Estimates for ideal, clean interfaces

{"compound": "SrPd2(111) deposited on VRh3(110)", "method": "estimated r2SCAN+rVV10", "work of separation [J/m²]": 3.14}
{"compound": "Pnma Ca3SiO(100) on F-43m NdPdBi(110)", "method": "estimated r2SCAN+rVV10", "work of separation [J/m²]": 1.39}
{"compound": "P63/mmc ZrNi3(0001) on F-43m CdTe(111)A", "method": "estimated r2SCAN+rVV10", "remark": "this method failed a lab check: work of separation", "work of separation [J/m²]": 1.7}
{"compound": "PdAs2(100) deposited on ErMg(100)", "method": "estimated r2SCAN+rVV10", "work of separation [J/m²]": 3.15}
{"compound": "ThSe(100) deposited on HfW2(100)", "method": "estimated r2SCAN+rVV10", "work of separation [J/m²]": 2.59}
{"compound": "Cmcm SrSn(111) on P63/mmc Pt2B(0001)", "method": "estimated r2SCAN+rVV10", "work of separation [J/m²]": 2.54}
{"compound": "Pd3S(001) deposited on TiW(111) [bcc (111)]", "method": "estimated r2SCAN+rVV10", "work of separation [J/m²]": 5.07}
{"compound": "TaTe4(100) deposited on Ti(10-10)", "method": "estimated r2SCAN+rVV10", "work of separation [J/m²]": 2.51}
{"compound": "ZnSe(111)B deposited on CaGeN2(110)", "method": "estimated r2SCAN+rVV10", "work of separation [J/m²]": 1.07}
{"compound": "NiSi2(110) deposited on CaGeN2(110)", "method": "estimated r2SCAN+rVV10", "remark": "this method failed a lab check: work of separation", "work of separation [J/m²]": 1.62}
{"compound": "I-42d CdGeAs2(100) on P63/mmc CuAlO2(10-10)", "method": "estimated r2SCAN+rVV10", "work of separation [J/m²]": 0.78}
{"compound": "P63/mmc RhTe(10-10) on P-4m2 Ga2AsP(001) [zincblende (100)]", "method": "estimated r2SCAN+rVV10", "remark": "this method failed a lab check: work of separation", "work of separation [J/m²]": 0.46}